Estimates for ideal, clean interfaces

- Ag$_2$F(10$\bar{1}$0) [P$\bar{3}$m1]/FeRh(100) [Pm$\bar{3}$m]: ML-r²SCAN+rVV10 ideal work of separation (W$_{sep}$) 3.22 J m-2
- VB(010) [Cmcm]/Zr(10$\bar{1}$0) [P6$_3$/mmc]: ML-r²SCAN+rVV10 ideal work of separation (W$_{sep}$) 4.66 J m-2
- NbRu(110) [P4/mmm]/PdSi(101) [Pnma]: ML-r²SCAN+rVV10 ideal work of separation (W$_{sep}$) 3.81 J m-2
- I4/mmm ZrH2(101) on R-3c InF3(01-12): ML-r²SCAN+rVV10 (remark: this method failed a lab check: work of separation) ideal work of separation (W$_{sep}$) 1.69 J m-2
- SnS(100) [Pnma]/AgAlTe$_2$(110) [I$\bar{4}$2d]: ML-r²SCAN+rVV10 ideal work of separation (W$_{sep}$) 0.24 J m-2
- Ir$_4$Si$_5$(001) [P2$_1$/m]/Co$_2$B(110) [I4/mcm]: ML-r²SCAN+rVV10 ideal work of separation (W$_{sep}$) 4.92 J m-2
- ScSe(100) [Fm$\bar{3}$m]/Cu$_2$HgSiTe$_4$(001) [I$\bar{4}$2m]: ML-r²SCAN+rVV10 (remark: this method failed a lab check: work of separation) ideal work of separation (W$_{sep}$) 0.52 J m-2
- Fd-3m Bi2Ir2O7(100) on Pca21 ZrO2(110): ML-r²SCAN+rVV10 (remark: this method failed a lab check: work of separation) ideal work of separation (W$_{sep}$) 1.3 J m-2
- ZrCoBi(110) [F$\bar{4}$3m]/K$_3$OI(110) [Pm$\bar{3}$m]: ML-r²SCAN+rVV10 ideal work of separation (W$_{sep}$) 0.37 J m-2
- Al(001) on MgF$_2$(100) (rutile type): ML-r²SCAN+rVV10 (remark: this method failed a lab check: a work of adhesion's change between two substrates) separation work 0.22 J m-2
- K$_2$Se(110) [Fm$\bar{3}$m]/MgS(100) [Fm$\bar{3}$m]: ML-r²SCAN+rVV10 ideal work of separation (W$_{sep}$) 0.45 J m-2
- BiOCl(001) [P4/nmm]/CsH(100) [Fm$\bar{3}$m]: ML-r²SCAN+rVV10 ideal work of separation (W$_{sep}$) 0.26 J m-2